ML estimates (not first-principles results).

InNiY (I4/m, #87) / ML-r2SCAN / heat of formation -0.49 eV/atom
Sc3CoC4/β-Ga2O3(001) Schottky contact / ML-r2SCAN with HSE06 band edges (remark: this method failed a lab check) / Ec − EF at the interface -0.12 eV